Learned estimates of DFT results for real and hypothetical materials (not calculations).

With ML-r²SCAN+rVV10, we obtain for the Nb2O5 (110)/NiAl (110) interface (remark: this method failed a lab check) an ideal work of separation (W_sep) of 1.03 J m-2.
With ML-r²SCAN+rVV10, we obtain for Nb(110) on TaC(001) (rock salt structure) (remark: this method failed a lab check) an ideal work of separation (W_sep) of 3.67 J m-2.